YCu5 on Si(001), with segregated Ag by ML-r²SCAN with HSE06 band edges (remark: this method failed a lab check) -> electron barrier 0.28 eV
YLiCo2Bi2 (Pmn21, #31), calculated at 300 K by ML-r²SCAN -> isotopically pure lattice thermal conductivity 3.9 W/(m K)
GaAs0.25Sb0.75/In0.375Al0.625As0.5625P0.4375 (substrate: InAs(001)) by ML-HSE06+SOC (remark: this method failed a lab check) -> hole barrier from the first layer into the second 0.74 eV
GaS monolayer supported on Ru(10-10) by ML-r²SCAN+rVV10 with HSE06 band edges (remark: this method failed a lab check) -> electron barrier 0.90 eV
RbMgAs (P4/nmm, #129) by ML-r²SCAN+rVV10 -> electron effective mass 0.196 electron masses
La12Ni6P(100) slab (Im-3, #204) by ML-r²SCAN+rVV10 -> work function 2.81 eV
(Ra,V)Ox-inserted amorphous SiO2/HfO2 (inserted cations: 75% Ra, 25% V) by ML-r²SCAN (remark: a learned potential made the glass; this method failed a lab check; the HfO2 is largely crystalline) -> threshold shift -1.015 V
GaMnRu2 (P4/mmm, #123) by ML-r²SCAN -> shear modulus 119 GPa
Sr2YGaSe5 (Cmc21), Mg on Ga's site by ML-HSE (remark: further charges may be stable) -> transition level above valence band (0/-1) 0.26 eV
(Ag,Nb)Ox-inserted amorphous SiO2/HfO2 (inserted cations: 75% Ag, 25% Nb) by ML-r²SCAN (remark: a learned potential made the glass; this method failed a lab check; the HfO2 is largely crystalline) -> threshold shift -0.860 V
PbZr0.75Hf0.25O3/CaHfO3 on LaInO3(001) by an ML model of a dielectric-dependent hybrid+SOC (remark: this method failed a lab check) -> electron barrier from the first layer into the second 2.05 eV
Li2InGeSe4 (Pmn21, #31) by ML-r²SCAN+rVV10 -> plasma frequency 2.32 eV
Si0.8Ti0.2O2/GaAs insulator-semiconductor interface by ML-r²SCAN with hybrid band edges (remark: a learned potential made the glass; this method failed a lab check) -> electron barrier 2.29 eV
ScSi3O (P-3m1, #164) by ML-r²SCAN -> estimated band gap 0.65 eV
Sr2Ni12Bi7(10-10) slab (P-6, #174) by ML-r²SCAN -> adsorption energy of CO by r2SCAN -1.98 eV
NiVSi (Fddd), (011) surface by ML-r²SCAN -> surface energy 2.38 J/m²